Surrogate-model predictions

a rhombohedral LaCuO3(01-12)/tetragonal Pd4Se(001) stack was studied in surrogate r2SCAN+rVV10, where its work of separation equals 2.45 J/m2.
Within surrogate r2SCAN+rVV10, I4/m Nb5Se4(100) on Fm-3m CeO2(111) (remark: this method failed a lab check: work of separation) is found to have a work of separation of 0.81 J/m2.
Within surrogate r2SCAN+rVV10, R-3m B6As(10-11) on F-43m CdS(110) is found to have a work of separation of 1.7 J/m2.
a tetragonal V3B2(110)/cubic Sc3InN(100) stack was studied in surrogate r2SCAN+rVV10, where its work of separation equals 3.34 J/m2.
Be(0001) on TaB(111) (CrB structure) was studied in surrogate r2SCAN+rVV10 (remark: this method has passed no lab check, and failed one on pairs that react), where its work of separation equals 3.66 J/m2.
Within surrogate r2SCAN+rVV10, a tetragonal V5Si3(101)/hexagonal Hf(10-10) stack is found to have a work of separation of 4.51 J/m2.
Within surrogate r2SCAN+rVV10, Pm-3m YZn(100) on P4/nmm WO3(001) (remark: this method failed a lab check: work of separation) is found to have a work of separation of 3.15 J/m2.
Within surrogate r2SCAN+rVV10, a cubic DyH2(111)/SnSe(100) [Pnma] stack (remark: this method failed a lab check: work of separation) is found to have a work of separation of 0.81 J/m2.
Within surrogate r2SCAN+rVV10, CuZn(110) on CoSi(001) (FeSi structure) (remark: this method has passed no lab check, and failed one on pairs that react) is found to have a work of separation of 2.99 J/m2.
Zn(0001) on PbF2(111) (fluorite structure) was studied in surrogate r2SCAN+rVV10 (remark: this method failed a lab check: a work of adhesion's change between two substrates), where its work of separation equals 0.42 J/m2.
a cubic YbIn(100)/monoclinic LaNbO4(110) stack was studied in surrogate r2SCAN+rVV10 (remark: this method failed a lab check: work of separation), where its work of separation equals 1.09 J/m2.
Within surrogate r2SCAN+rVV10, a cubic FeNi3(100)/tetragonal TaO2(100) stack is found to have a work of separation of 2.31 J/m2.
Within surrogate r2SCAN+rVV10, I4/mcm Fe2B(001) on Fm-3m RbF(100) (remark: this method failed a lab check: work of separation) is found to have a work of separation of 0.38 J/m2.
a hexagonal Zn(0001)/rhombohedral RbDyS2(10-11) stack was studied in surrogate r2SCAN+rVV10 (remark: this method failed a lab check: work of separation), where its work of separation equals 0.57 J/m2.
Within surrogate r2SCAN+rVV10, a hexagonal NbN(10-11)/orthorhombic MoO3(100) stack (remark: this method failed a lab check: work of separation) is found to have a work of separation of 3.35 J/m2.
Within surrogate r2SCAN+rVV10, a cubic ZrRh3(111)/cubic ScNi2(111) stack is found to have a work of separation of 4.45 J/m2.
P4/mmm MnIr(112) on Im-3m K(110) was studied in surrogate r2SCAN+rVV10, where its work of separation equals 1.41 J/m2.
a cubic Au(100)/tetragonal In(001) stack was studied in surrogate r2SCAN+rVV10, where its work of separation equals 2.12 J/m2.
a trigonal PtSe2(0001)/orthorhombic Cu3Sn(021) stack was studied in surrogate r2SCAN+rVV10, where its work of separation equals 0.76 J/m2.
a cubic HoTl(110)/monoclinic Zn3Mo2O9(001) stack was studied in surrogate r2SCAN+rVV10 (remark: this method failed a lab check: work of separation), where its work of separation equals 2.23 J/m2.
an orthorhombic Ni2Si(100)/orthorhombic Co2Si(001) stack was studied in surrogate r2SCAN+rVV10, where its work of separation equals 4.4 J/m2.
P6/mmm ScB2(11-20) on I4/mmm BaO2(001) was studied in surrogate r2SCAN+rVV10 (remark: this method failed a lab check: work of separation), where its work of separation equals 2.45 J/m2.
a hexagonal SrPd5(11-21)/trigonal Mg4Nb2O9(0001) stack was studied in surrogate r2SCAN+rVV10 (remark: this method failed a lab check: work of separation), where its work of separation equals 1.15 J/m2.
Within surrogate r2SCAN+rVV10, Ce(111) on RuB2(210) (ruthenium diboride structure) (remark: this method has passed no lab check, and failed one on pairs that react) is found to have a work of separation of 3.69 J/m2.